Predictions of a model fitted to DFT for known or invented materials:

Within ML-r2SCAN+rVV10, Sn2SiS6 [P-3m1] (temperature: 300) is found to have a directionally averaged lattice thermal conductivity κ$_l$ at 300 K for a monoisotopic composition (Peierls–Boltzmann equation, r2SCAN) of 10.7 W/mK.

Within ML-r2SCAN, ErCdInO$_4$ [#173] is found to have a directionally averaged lattice thermal conductivity κ$_l$ at 300 K for a monoisotopic composition (Peierls–Boltzmann equation, r2SCAN) of 4.6 W/mK.

Ba3MgTe4 [Cmmm] (at 300 K) was studied in ML-r2SCAN+rVV10, where its phonon thermal conductivity of the isotopically pure crystal equals 1.11 W/mK.

Within ML-r2SCAN+rVV10, CdAl$_4$As$_4$Te [#82] is found to have a directionally averaged lattice thermal conductivity κ$_l$ at 300 K for a monoisotopic composition (Peierls–Boltzmann equation, r2SCAN) of 10.1 W/mK.

Within ML-r2SCAN+rVV10, In$_3$AsSe$_6$ [#2] (at 300 K) is found to have a phonon thermal conductivity of the isotopically pure crystal of 0.91 W/mK.

Within ML-r2SCAN, SnRuS [#31] (at 300 K) is found to have a phonon thermal conductivity of the isotopically pure crystal of 12.7 W/mK.

Within ML-r2SCAN, SnMoO$_4$ [#44] is found to have a directionally averaged lattice thermal conductivity κ$_l$ at 300 K for a monoisotopic composition (Peierls–Boltzmann equation, r2SCAN) of 7.6 W/mK.

SmEu4I3O15 [P21] (at 300 K) was studied in ML-r2SCAN, where its phonon thermal conductivity of the isotopically pure crystal equals 1.78 W/mK.

LiGaO2 [Pna21] (temperature: 300) was studied in ML-r2SCAN, where its directionally averaged lattice thermal conductivity κ$_l$ at 300 K for a monoisotopic composition (Peierls–Boltzmann equation, r2SCAN) equals 23.6 W/mK.

AlSe$_2$ [#2] (at 300 K) was studied in ML-r2SCAN+rVV10, where its phonon thermal conductivity of the isotopically pure crystal equals 5.3 W/mK.

Sr$_2$Mn$_2$O$_4$Te [#62] (at 300 K) was studied in ML-r2SCAN, where its phonon thermal conductivity of the isotopically pure crystal equals 3.09 W/mK.

Within ML-r2SCAN, Zn8Ga4Sn5Ge3P8N12 [P-1] is found to have a directionally averaged lattice thermal conductivity κ$_l$ at 300 K for a monoisotopic composition (Peierls–Boltzmann equation, r2SCAN) of 19.6 W/mK.

Within ML-r2SCAN, LaP2O4 [C2/c] (at 300 K) is found to have a phonon thermal conductivity of the isotopically pure crystal of 3.08 W/mK.

Within ML-r2SCAN, CaCuV$_4$O$_{12}$ [#70] (at 300 K) is found to have a phonon thermal conductivity of the isotopically pure crystal of 2.02 W/mK.

Ac$_3$CuGeSe$_7$ [#173] was studied in ML-r2SCAN+rVV10, where its directionally averaged lattice thermal conductivity κ$_l$ at 300 K for a monoisotopic composition (Peierls–Boltzmann equation, r2SCAN) equals 1.71 W/mK.

Within ML-r2SCAN, Mg$_2$ScTaO$_6$ [#11] (at 300 K) is found to have a phonon thermal conductivity of the isotopically pure crystal of 5.9 W/mK.

Within ML-r2SCAN, LaSnF$_7$ [#14] is found to have a directionally averaged lattice thermal conductivity κ$_l$ at 300 K for a monoisotopic composition (Peierls–Boltzmann equation, r2SCAN) of 1.47 W/mK.

orthorhombic LaInP2S6 [Fdd2] (at a temperature of 300 K) was studied in ML-r2SCAN, where its phonon thermal conductivity of the isotopically pure crystal equals 0.65 W/mK.

Within ML-r2SCAN+rVV10, ordered SnTe$_{0.5}$S$_{0.5}$ [#31] (temperature: 300) is found to have a directionally averaged lattice thermal conductivity κ$_l$ at 300 K for a monoisotopic composition (Peierls–Boltzmann equation, r2SCAN) of 1.21 W/mK.

AlI$_3$Cl$_6$ [#2] was studied in ML-r2SCAN+rVV10, where its directionally averaged lattice thermal conductivity κ$_l$ at 300 K for a monoisotopic composition (Peierls–Boltzmann equation, r2SCAN) equals 0.50 W/mK.

Within ML-r2SCAN, MoO$_3$·H$_2$O [#1] (at 300 K) is found to have a phonon thermal conductivity of the isotopically pure crystal of 3.6 W/mK.

Within ML-r2SCAN, NaZnInTe3 [I-42d] (temperature: 300) is found to have a directionally averaged lattice thermal conductivity κ$_l$ at 300 K for a monoisotopic composition (Peierls–Boltzmann equation, r2SCAN) of 1.25 W/mK.

Ga3AsP2 [Imm2] (temperature: 300) was studied in ML-r2SCAN+rVV10, where its directionally averaged lattice thermal conductivity κ$_l$ at 300 K for a monoisotopic composition (Peierls–Boltzmann equation, r2SCAN) equals 50 W/mK.

Within ML-r2SCAN+U, CsMnF$_3$ [#221] (at 300 K) is found to have a phonon thermal conductivity of the isotopically pure crystal of 2.97 W/mK.

Within ML-r2SCAN+rVV10, Rb$_4$LiNbTe$_9$ [#146] is found to have a directionally averaged lattice thermal conductivity κ$_l$ at 300 K for a monoisotopic composition (Peierls–Boltzmann equation, r2SCAN) of 0.281 W/mK.

Within ML-r2SCAN, RbNbS2 [P-6m2] is found to have a directionally averaged lattice thermal conductivity κ$_l$ at 300 K for a monoisotopic composition (Peierls–Boltzmann equation, r2SCAN) of 11.3 W/mK.

Cs$_2$CaYbSb$_2$ [#115] (temperature: 300) was studied in ML-r2SCAN+rVV10, where its directionally averaged lattice thermal conductivity κ$_l$ at 300 K for a monoisotopic composition (Peierls–Boltzmann equation, r2SCAN) equals 1.36 W/mK.

Within ML-r2SCAN, Na$_3$GaTe$_3$ [#14] (at 300 K) is found to have a phonon thermal conductivity of the isotopically pure crystal of 0.39 W/mK.

BaMg$_2$O$_2$Cl$_2$ [#127] (at 300 K) was studied in ML-r2SCAN, where its phonon thermal conductivity of the isotopically pure crystal equals 4.0 W/mK.

Within ML-r2SCAN+U, Sr$_3$Ni$_5$O$_8$ [#63] (at 300 K) is found to have a phonon thermal conductivity of the isotopically pure crystal of 4.5 W/mK.

Cu$_2$MgGeTe$_4$ [#121] (at 300 K) was studied in ML-r2SCAN, where its phonon thermal conductivity of the isotopically pure crystal equals 6.4 W/mK.

Pb$_2$YSbO$_6$ [#12] (temperature: 300) was studied in ML-r2SCAN, where its directionally averaged lattice thermal conductivity κ$_l$ at 300 K for a monoisotopic composition (Peierls–Boltzmann equation, r2SCAN) equals 1.31 W/mK.